formula & symmetry & system & method & remark & IP [eV] \\
\hline
orthorhombic Mg$_{5}$N$_{2}$S$_{2}$(100) surface & Pbam & - & ML-r²SCAN+rVV10 & - & 4.54 \\
orthorhombic Pr$_{2}$RbCsO$_{4}$(110) surface & Pmc2$_{1}$ & - & ML-r²SCAN+rVV10 & 4f levels left out & 3.07 \\
triclinic Al$_{3}$Ta$_{4}$ScO$_{16}$(232) surface & P$\bar{1}$ & - & ML-DFT (r2SCAN) & - & 7.46 \\
CaGa4O9 & P2/c & (111) surface & ML-r²SCAN+rVV10 & - & 6.05 \\
Sr2InAlO5 & P21/c & (010) surface & ML-DFT (r2SCAN) & - & 5.51 \\
orthorhombic Ti$_{2}$MgBaO$_{6}$(010) surface & Amm2 & - & ML-r²SCAN+rVV10 & - & 6.03 \\
rhombohedral Zn$_{4}$HgSe$_{5}$(01$\bar{1}$5) surface & R3m & - & ML-r²SCAN+rVV10 & - & 5.78 \\
hexagonal Y$_{6}$Ca$_{2}$SrO$_{12}$(10$\bar{1}$0) surface & P$\bar{6}$ & - & ML-r²SCAN+rVV10 & - & 5.38 \\
cubic yttrium(III) oxide (Y$_{2}$O$_{3}$) & Ia$\bar{3}$ & (111) facet & ML-r²SCAN+rVV10 & - & 5.72 \\
triclinic Ca$_{14}$SiSb$_{7}$H$_{7}$S$_{2}$(112) surface & P$\bar{1}$ & - & ML-DFT (r2SCAN) & - & 3.77 \\
monoclinic AlLu$_{3}$O$_{6}$(112) surface & P2$_{1}$/c & - & ML-DFT (r2SCAN) & - & 6.12 \\
rhombohedral ThMgF$_{6}$(10$\bar{1}$7) surface & R$\bar{3}$m & - & ML-DFT (r2SCAN) & - & 9.29 \\